Sr2HoAsO6 (No. 225); ML-r²SCAN; static dielectric constant: 21.4
Ta(110) on CdF2(110) (fluorite structure); ML-r2SCAN+rVV10 with HSE06 band edges; electron Schottky barrier: -0.02 eV
a-Zr0.66Al0.27Si0.07O1.865; ML-r²SCAN (remark: a learned potential made the glass); zero-frequency dielectric constant: 18.1
MgCdZnO3(10-10) (No. 169), from the bulk band edges; ML-r²SCAN; ionisation energy: 5.99 eV
AlInGaAgGe4 (No. 139); ML-r²SCAN; plasma frequency: 5.12 eV
Cr2PdPt9 (No. 123); ML-r²SCAN; bulk modulus: 240 GPa
LiYbPb (No. 187); ML-r²SCAN; plasma frequency: 1.85 eV
Sc4NiGa12 (Im-3m); ML-r²SCAN; estimated bandgap energy: 0.00 eV
film of Cr(111) [Im-3m] on ScPdSb(110) [F-43m]; ML-r2SCAN+rVV10 (remark: this method failed a lab check); W_sep: 2.62 J m-2
LiGe2P3(010) (No. 36); ML-r2SCAN+rVV10; surface formation energy: 0.78 J m-2
CdF2(111) [Fm-3m] deposited on SrMg2Bi2(0001) [P-3m1], fit 2; ML-r2SCAN+rVV10 with HSE06 band edges; valence band offset of CdF2 with respect to SrMg2Bi2: -5.37 eV
BeZnP4(110) (No. 78); ML-r²SCAN; surface formation energy: 0.89 J m-2
SrGe in contact with GaSb(100); ML-r²SCAN; interface energy: -0.35 J m-2
LiLaSiO4(101) (No. 111), from the bulk band edges; ML-HSE; ionisation energy: 6.24 eV
Bi2Mo3S12 (No. 14), S_i, in the growth that favours it most; ML-r2SCAN with HSE06 band edges (remark: further charges may be stable); formation energy with the Fermi level at midgap: 0.83 eV
CoAl2F9(201) (No. 12), from the bulk band edges; ML-r2SCAN+U; ionisation energy: 10.95 eV